Machine-learning estimates, not calculations

R$\bar{3}$m B$_6$P(0001) covered by R$\bar{3}$m Bi(0001) was studied in estimated r2SCAN+rVV10 (remark: this method failed a lab check: work of separation), where its work of separation equals 1.51 J/m^2.
I$\bar{4}$2d CuInS$_2$(101) covered by P6$_3$/mmc K$_3$Bi(0001) was studied in estimated r2SCAN+rVV10, where its work of separation equals 0.76 J/m^2.
Within estimated r2SCAN+rVV10, Pm-3m CoAl(111) on Pnnm RuAs2(010) (remark: this method failed a lab check: work of separation) is found to have a work of separation of 2.92 J/m^2.
R$\bar{3}$m Ti$_8$C$_5$(01$\bar{1}$2) covered by Pm$\bar{3}$m Ti$_3$InN(100) was studied in estimated r2SCAN+rVV10, where its work of separation equals 4.74 J/m^2.
I4/mmm La2BiO2(101) on Pm-3m ScPd3(100) was studied in estimated r2SCAN+rVV10, where its work of separation equals 2.03 J/m^2.
Fm$\bar{3}$m Co$_2$MnSn(111) covered by Pm$\bar{3}$m ScRh$_3$(111) was studied in estimated r2SCAN+rVV10, where its work of separation equals 4.22 J/m^2.
Fm$\bar{3}$m NdSb(100) covered by Im$\bar{3}$m Mo(110) was studied in estimated r2SCAN+rVV10, where its work of separation equals 2.39 J/m^2.
P4/nmm BaZrN2(001) on R-3m KErS2(0001) was studied in estimated r2SCAN+rVV10, where its work of separation equals 0.3 J/m^2.
Fm-3m Cu(111) on P63/mmc Zr(10-11) was studied in estimated r2SCAN+rVV10, where its work of separation equals 3.61 J/m^2.
Fm$\bar{3}$m MgS(100) covered by R$\bar{3}$c IrF$_3$(10$\bar{1}$4) was studied in estimated r2SCAN+rVV10, where its work of separation equals 2.27 J/m^2.
Nb(110) on Si-ended V3Si(111) (A15 structure) was studied in estimated r2SCAN+rVV10 (remark: this method has passed no lab check, and failed one on pairs that react), where its work of separation equals 4.38 J/m^2.
Fm$\bar{3}$m ScN(100) covered by Im$\bar{3}$m Cr(110) was studied in estimated r2SCAN+rVV10 (remark: this method failed a lab check: work of separation), where its work of separation equals 2.13 J/m^2.
Within estimated r2SCAN+rVV10, a monoclinic ZrS3(001)/tetragonal K2PtCl4(201) junction is found to have a work of separation of 0.18 J/m^2.
Within estimated r2SCAN+rVV10, I4/mmm SnF$_4$(001) covered by Pm$\bar{3}$m PdCu$_3$(100) (remark: this method failed a lab check: work of separation) is found to have a work of separation of 0.54 J/m^2.
Within estimated r2SCAN+rVV10, I4$_1$/a CaWO$_4$(101) covered by P6$_3$/mmc Ta$_2$GaC(0001) (remark: this method failed a lab check: work of separation) is found to have a work of separation of 1.05 J/m^2.
I$\bar{4}$3d Cu$_{15}$Si$_4$(100) covered by I4/m Ti$_4$O$_5$(001) was studied in estimated r2SCAN+rVV10, where its work of separation equals 1.98 J/m^2.
Within estimated r2SCAN+rVV10, Cmcm TaB(001) covered by R$\bar{3}$m PdCoO$_2$(0001) is found to have a work of separation of 5.41 J/m^2.
Within estimated r2SCAN+rVV10, P63/mmc TlInS2(10-12) on Pnma MoO3(100) is found to have a work of separation of 0.32 J/m^2.
Within estimated r2SCAN+rVV10, Im-3m Nb(111) on P-6m2 ZrTe(10-10) is found to have a work of separation of 2.03 J/m^2.
Fm-3m MgS(100) on C2/m Al2O3(100) was studied in estimated r2SCAN+rVV10, where its work of separation equals 0.35 J/m^2.
Within estimated r2SCAN+rVV10, Pnma YAlO$_3$(001) covered by Fm$\bar{3}$m CdF$_2$(110) is found to have a work of separation of 1.76 J/m^2.
P63/mcm Y5Si3(10-10) on P63/mmc MoTe2(0001) was studied in estimated r2SCAN+rVV10 (remark: this method failed a lab check: work of separation), where its work of separation equals 1.23 J/m^2.
I4/mmm Na$_2$HgO$_2$(001) covered by Fm$\bar{3}$m LiI(100) was studied in estimated r2SCAN+rVV10, where its work of separation equals 0.23 J/m^2.
P63/mmc InGaO3(11-20) on I-42d ZnSiAs2(101) was studied in estimated r2SCAN+rVV10, where its work of separation equals 0.88 J/m^2.
P4$_2$/mnm Bi$_2$MgO$_6$(100) covered by I4/mcm W$_5$Si$_3$(100) was studied in estimated r2SCAN+rVV10 (remark: this method failed a lab check: work of separation), where its work of separation equals 4.91 J/m^2.
Within estimated r2SCAN+rVV10, Pmmn TaNi$_3$(001) covered by P6$_2$22 TaGe$_2$(0001) is found to have a work of separation of 4.35 J/m^2.
Fm$\bar{3}$m Th(100) covered by Fm$\bar{3}$m Cu(110) was studied in estimated r2SCAN+rVV10, where its work of separation equals 3.23 J/m^2.
Within estimated r2SCAN+rVV10, Immm CsO(010) covered by P6$_3$/mmc Na$_3$P(0001) is found to have a work of separation of 0.48 J/m^2.
Within estimated r2SCAN+rVV10, P$\bar{3}$m1 Cs$_2$PtC$_2$(10$\bar{1}$0) covered by P6$_3$/mcm Zr$_5$Ge$_3$(10$\bar{1}$0) (remark: this method failed a lab check: work of separation) is found to have a work of separation of 0.68 J/m^2.
Pm$\bar{3}$m YZn(100) covered by Im$\bar{3}$m Ta(110) was studied in estimated r2SCAN+rVV10, where its work of separation equals 3.36 J/m^2.
Within estimated r2SCAN+rVV10, P4/mbm KAlF$_4$(001) covered by Aea2 Si$_2$CN$_4$(100) is found to have a work of separation of 0.17 J/m^2.
P6$_3$/mmc MoSe$_2$(0001) covered by P6$_3$/mmc Pt$_2$B(10$\bar{1}$0) was studied in estimated r2SCAN+rVV10 (remark: this method failed a lab check: work of separation), where its work of separation equals 0.85 J/m^2.